Surrogate-model predictions

I4/mmm TiAl3(001) on Pa-3 CuS2(100)
functional: ML-estimated r2SCAN+rVV10
work of separation (WoS): 3.14 J/m²

Pnma Pt2Ge3(100) on P42/mnm Ti2N(110)
functional: ML-estimated r2SCAN+rVV10
work of separation (WoS): 4.86 J/m²

Cu(001)/Ni2B(112)
functional: ML-estimated r2SCAN+rVV10
remark: this method has passed no lab check, and failed one on pairs that react
interfacial cleavage energy: 3.72 J/m²

I4/mmm SrGa4(112) on top of P-3m1 Ag2F(01-11)
functional: ML-estimated r2SCAN+rVV10
work of separation (WoS): 1.64 J/m²

R-3m B(10-11) on Fm-3m GeTe(111)
functional: ML-estimated r2SCAN+rVV10
work of separation (WoS): 1.9 J/m²

P6/mmm NdGa2(0001) on I4/mmm TiGa3(001)
functional: ML-estimated r2SCAN+rVV10
work of separation (WoS): 2.63 J/m²

Fm-3m Pb(100) on top of Pnma NiSi(001)
functional: ML-estimated r2SCAN+rVV10
work of separation (WoS): 1.57 J/m²

Fm-3m Au(111) on top of P3121 GeO2(10-11)
functional: ML-estimated r2SCAN+rVV10
remark: this method failed a lab check: work of separation
work of separation (WoS): 1.19 J/m²